ZnAl$_{2}$ZrO$_{6}$ [R3] / ML-HSE06 / predicted E$_{g}$ 5.99 eV
Be$_{6}$Zn$_{2}$Co$_{3}$Ni$_{9}$Bi$_{4}$ [Immm] / ML-HSE06 / predicted E$_{g}$ 0.00 eV
CsNaSr2Ru6As6 [P4mm] / ML-HSE06 / predicted E$_{g}$ 0.00 eV
CaGe$_{2}$P$_{2}$ [P4$_{2}$mc] / ML-HSE06 / predicted E$_{g}$ 0.88 eV
BiSc$_{5}$Se$_{4}$ [Immm] / ML-HSE06 / predicted E$_{g}$ 0.00 eV
K2TeSe4 [C2] / ML-HSE06 / predicted E$_{g}$ 1.52 eV
ScAuOSe [I-4m2] / ML-HSE06 / predicted E$_{g}$ 1.21 eV
K2LiAlAs2 [Ibam] / ML-HSE06+D3 / predicted E$_{g}$ 2.30 eV